Neural-network predictions for known or invented materials (not first-principles results)

Calculations on HfNiPd11 in C2/m with ML-r2SCAN yield a C66 of 74.6 GPa.

With ML-r2SCAN, we obtain for GaIrPdZn in Pmmm a C66 of 105.3 GPa.

Calculations on As2Ba2OSr2 in I4/mmm with ML-r2SCAN+rVV10 yield a C66 of 37.3 GPa.

Calculations on S8Ti4V in C2/m with ML-r2SCAN yield a C66 of 51.7 GPa.

With ML-r2SCAN, we obtain for P2Pd5TiY in Imma a C66 of 60.8 GPa.

With ML-r2SCAN, we obtain for B3EuMg4O10 in P21/m a C66 of 64.1 GPa.

Calculations on Ca2LaS4Y in P2/m with ML-r2SCAN yield a C66 of 48.4 GPa.

Calculations on Cu13Pt2 in P-1 with ML-r2SCAN yield a C66 of 70.0 GPa.

Calculations on CdO21Sb4Ti3 in P-1 with ML-r2SCAN yield a C66 of 40.5 GPa.

Calculations on Ba2O3STi in Immm with ML-r2SCAN+rVV10 yield a C66 of 78.7 GPa.

With ML-r2SCAN, we obtain for C8Mn4O24RaSr3 in P212121 a C66 of 35.0 GPa.

Calculations on Ba15In12La4Sr8 in I4/m with ML-r2SCAN yield a C66 of 12.6 GPa.

With ML-r2SCAN+rVV10, we obtain for SbTe2 in Cmce a C66 of 13.0 GPa.

With ML-r2SCAN, we obtain for Au8Ba2Li in Immm a C66 of 18.2 GPa.

Calculations on AlGa2LaRh in I-4m2 with ML-r2SCAN yield a C66 of 38.7 GPa.

With ML-r2SCAN, we obtain for Ga2MgY in P4/mmm a C66 of 58.1 GPa.

Calculations on CaMgO2 in Pna21 with ML-r2SCAN yield a C66 of 31.8 GPa.

Calculations on CaYbAs in Pnma with ML-r2SCAN yield a C66 of 36.3 GPa.

With ML-r2SCAN, we obtain for Ga2ORh in P4/mmm a C66 of 68.8 GPa.

With ML-r2SCAN+rVV10, we obtain for O2SnSr in P21/c a C66 of 27.4 GPa.

Calculations on Ga2MnSi3 in C2/m with ML-r2SCAN yield a C66 of 57.6 GPa.

With ML-r2SCAN, we obtain for Al4Mg4Ti4Y in P4/nmm a C66 of 59.1 GPa.

Calculations on Ce2Ir6Pt6Sm in C2/m with ML-r2SCAN yield a C66 of 89.9 GPa.

Calculations on Ag14Ga8Mg4Ni3 in I41/amd with ML-r2SCAN yield a C66 of 32.2 GPa.

Calculations on GaSbSr2 in Cmcm with ML-r2SCAN+rVV10 yield a C66 of 22.1 GPa.

Calculations on Ba3Cl9CrTa2 in C2/m with ML-r2SCAN+U yield a C66 of 15.8 GPa.

With ML-r2SCAN+rVV10, we obtain for Cs2S2 in Immm a C66 of 2.2 GPa.

With ML-r2SCAN, we obtain for Cu2Ga3Pt6Rh in I4/mmm a C66 of 95.2 GPa.

Calculations on NSn2Y4 in I4/mmm with ML-r2SCAN yield a C66 of 49.1 GPa.

Calculations on CoMn8NiPt6 in Ama2 with ML-r2SCAN yield a C66 of 100.9 GPa.

With ML-r2SCAN, we obtain for LaNiPRhSn in P4/nmm a C66 of 60.1 GPa.

Calculations on Zr2WIr9 in P4/mmm with ML-r2SCAN yield a C66 of 217.4 GPa.